Values estimated by a neural network for materials that may not exist:

amorphous SiO2/HfO2 with an oxide layer of 75% Mo and 25% Pa by ML-r2SCAN (remark: a learned potential made the glass; this method failed a lab check; the HfO2 is largely crystalline) -> gate threshold voltage shift -0.256 V
amorphous SiO2/HfO2 with a mixed-oxide dipole layer (75% Yb, 25% Ag) by ML-r2SCAN (remark: a learned potential made the glass; this method failed a lab check; the HfO2 is largely crystalline) -> gate threshold voltage shift -0.593 V
amorphous SiO2/HfO2 with a mixed-oxide dipole layer (50% Nb, 50% Zr) by ML-r2SCAN (remark: a learned potential made the glass; this method failed a lab check; the HfO2 is largely crystalline) -> gate threshold voltage shift -0.114 V
amorphous SiO2/HfO2 interface modified by a layer of vanadium oxide by ML-r2SCAN (remark: a learned potential made the glass; this method failed a lab check; the HfO2 is largely crystalline) -> gate threshold voltage shift -0.233 V
amorphous SiO2/HfO2 with a mixed-oxide dipole layer (50% In, 50% Nb) by ML-r2SCAN (remark: a learned potential made the glass; this method failed a lab check; the HfO2 is largely crystalline) -> gate threshold voltage shift -0.139 V
amorphous SiO2/HfO2 with a mixed-oxide dipole layer (75% Ho, 25% Be) by ML-r2SCAN (remark: a learned potential made the glass; this method failed a lab check; the HfO2 is largely crystalline) -> gate threshold voltage shift -0.279 V
amorphous SiO2/HfO2 with a mixed-oxide dipole layer (75% Pr, 25% In) by ML-r2SCAN (remark: a learned potential made the glass; this method failed a lab check; the HfO2 is largely crystalline) -> gate threshold voltage shift -0.521 V
amorphous SiO2–HfO2 dielectric stack whose Nd–Mg–O interlayer contains 10.9×10¹⁴ cations per square centimetre (50% Nd and 50% Mg) by ML-r2SCAN (remark: a learned potential made the glass; this method failed a lab check; the HfO2 is largely crystalline) -> gate threshold voltage shift -0.487 V
amorphous SiO2/HfO2 with a mixed-oxide dipole layer (75% Zr, 25% Li) by ML-r2SCAN (remark: a learned potential made the glass; this method failed a lab check; the HfO2 is largely crystalline) -> gate threshold voltage shift -0.362 V
amorphous SiO2–HfO2 dielectric stack whose Te–Ti–O interlayer contains 3.6×10¹⁴ cations per square centimetre (50% Te and 50% Ti) by ML-r2SCAN (remark: a learned potential made the glass; this method failed a lab check; the HfO2 is largely crystalline) -> gate threshold voltage shift -0.604 V
amorphous SiO2/HfO2 with a mixed-oxide dipole layer (50% Ba, 50% Nd) by ML-r2SCAN (remark: a learned potential made the glass; this method failed a lab check; the HfO2 is largely crystalline) -> gate threshold voltage shift -1.039 V
amorphous SiO2–HfO2 dielectric stack whose In–C–O interlayer contains 3.6×10¹⁴ cations per square centimetre (50% In and 50% C) by ML-r2SCAN (remark: a learned potential made the glass; this method failed a lab check; the HfO2 is largely crystalline) -> gate threshold voltage shift -0.226 V
amorphous SiO2/HfO2 with a mixed-oxide dipole layer (75% Ag, 25% Na) by ML-r2SCAN (remark: a learned potential made the glass; this method failed a lab check; the HfO2 is largely crystalline) -> gate threshold voltage shift -1.137 V
a-SiO2/holmium oxide/a-HfO2 heterostructure with an interlayer cation sheet density of 10.9×10¹⁴ cm⁻² by ML-r2SCAN (remark: a learned potential made the glass; this method failed a lab check; the HfO2 is largely crystalline) -> gate threshold voltage shift -0.340 V
amorphous SiO2/HfO2 with a mixed-oxide dipole layer (50% Gd, 50% Zr) by ML-r2SCAN (remark: a learned potential made the glass; this method failed a lab check; the HfO2 is largely crystalline) -> gate threshold voltage shift -0.257 V
amorphous SiO2/HfO2 with a mixed-oxide dipole layer (75% Ga, 25% Sm) by ML-r2SCAN (remark: a learned potential made the glass; this method failed a lab check; the HfO2 is largely crystalline) -> gate threshold voltage shift -0.084 V
amorphous SiO2/HfO2 with a mixed-oxide dipole layer (75% Sc, 25% Eu) by ML-r2SCAN (remark: a learned potential made the glass; this method failed a lab check; the HfO2 is largely crystalline) -> gate threshold voltage shift -0.186 V
amorphous SiO2/HfO2 with a mixed-oxide dipole layer (75% Ac, 25% Ga) by ML-r2SCAN (remark: a learned potential made the glass; this method failed a lab check; the HfO2 is largely crystalline) -> gate threshold voltage shift -0.498 V
amorphous SiO2/HfO2 interface modified by a layer of rubidium oxide by ML-r2SCAN (remark: a learned potential made the glass; this method failed a lab check; the HfO2 is largely crystalline) -> gate threshold voltage shift -2.192 V
amorphous SiO2/HfO2 with an oxide layer of 75% Bi and 25% Mg by ML-r2SCAN (remark: a learned potential made the glass; this method failed a lab check; the HfO2 is largely crystalline) -> gate threshold voltage shift -0.658 V
amorphous SiO2/HfO2 with an oxide layer of 75% W and 25% Ta by ML-r2SCAN (remark: a learned potential made the glass; this method failed a lab check; the HfO2 is largely crystalline) -> gate threshold voltage shift -0.216 V
amorphous SiO2/HfO2 with an oxide layer of 75% Ca and 25% In by ML-r2SCAN (remark: a learned potential made the glass; this method failed a lab check; the HfO2 is largely crystalline) -> gate threshold voltage shift -0.733 V
amorphous SiO2/HfO2 with a mixed-oxide dipole layer (50% Pb, 50% Ca) by ML-r2SCAN (remark: a learned potential made the glass; this method failed a lab check; the HfO2 is largely crystalline) -> gate threshold voltage shift -0.924 V
amorphous SiO2/HfO2 with a mixed-oxide dipole layer (75% Ge, 25% Eu) by ML-r2SCAN (remark: a learned potential made the glass; this method failed a lab check; the HfO2 is largely crystalline) -> gate threshold voltage shift -0.176 V
amorphous SiO2–HfO2 dielectric stack whose La–Nb–O interlayer contains 10.9×10¹⁴ cations per square centimetre (50% La and 50% Nb) by ML-r2SCAN (remark: a learned potential made the glass; this method failed a lab check; the HfO2 is largely crystalline) -> gate threshold voltage shift -0.374 V
amorphous SiO2/HfO2 with a mixed-oxide dipole layer (75% Ba, 25% Ag) by ML-r2SCAN (remark: a learned potential made the glass; this method failed a lab check; the HfO2 is largely crystalline) -> gate threshold voltage shift -1.344 V
a-SiO2/polonium oxide/a-HfO2 heterostructure with an interlayer cation sheet density of 10.9×10¹⁴ cm⁻² by ML-r2SCAN (remark: a learned potential made the glass; this method failed a lab check; the HfO2 is largely crystalline) -> gate threshold voltage shift -0.844 V
amorphous SiO2/HfO2 with a mixed-oxide dipole layer (75% Zr, 25% Ge) by ML-r2SCAN (remark: a learned potential made the glass; this method failed a lab check; the HfO2 is largely crystalline) -> gate threshold voltage shift -0.095 V
amorphous SiO2/HfO2 with a mixed-oxide dipole layer (50% La, 50% Tm) by ML-r2SCAN (remark: a learned potential made the glass; this method failed a lab check; the HfO2 is largely crystalline) -> gate threshold voltage shift -0.456 V
amorphous SiO2/HfO2 with a mixed-oxide dipole layer (50% Be, 50% Y) by ML-r2SCAN (remark: a learned potential made the glass; this method failed a lab check; the HfO2 is largely crystalline) -> gate threshold voltage shift -0.192 V
amorphous SiO2/HfO2 with a mixed-oxide dipole layer (50% B, 50% Yb) by ML-r2SCAN (remark: a learned potential made the glass; this method failed a lab check; the HfO2 is largely crystalline) -> gate threshold voltage shift -0.196 V
amorphous SiO2/HfO2 with a mixed-oxide dipole layer (75% Ta, 25% Sr) by ML-r2SCAN (remark: a learned potential made the glass; this method failed a lab check; the HfO2 is largely crystalline) -> gate threshold voltage shift -0.440 V